Estimates, from a fitted model

Each compound, then its ML-estimated lattice constant a [Å]
TbRh4Cu (P6/mmm) | 5.315
LaK3Ge2O7 (P63/mcm) | 9.34
Cu3P6Pd20 (Fm-3m) | 7.69
Mg2GeB2Ir5 (P4/mbm) | 9.40
RhBa3YO6 (R-3c) | 10.06
Rh2BaO4 (Fd-3m) | 8.46
K3P6N11 (P213) | 8.88
ZnFeHo4 (F-43m) | 12.16
Fe4CaSrO8 (P-31m) | 5.689
K3Mo2F9 (P63/m) | 5.927
Sn2Tl2Mg3Se8 (I-43d) | 7.86
K2Zr(NaO)6 (R-3) | 6.246
Ru0.92Fe0.08O2 (P42/mnm) | 4.880
IrInLa (P-62m) | 7.65
RbCoN3O6 (R3) | 8.46
ZrB4 (P4/mbm) | 5.834
Ba2Co0.99Zn0.01O2Cu1.95S2 (I4/mmm) | 4.062
ZrP2Ni2 (I4/mmm) | 3.676
CaGe0.3HNiSi0.7 (P4/nmm) | 4.098
PdBaCl6 (R-3) | 8.75
Ge0.94Rh0.06Sb (R-3m) | 6.35
K2.96Rb0.04Tc2Cl8 (P3121) | 9.63
Ga4NiTb2Ge2 (I4/mmm) | 4.191
HPt (P-3m1) | 3.274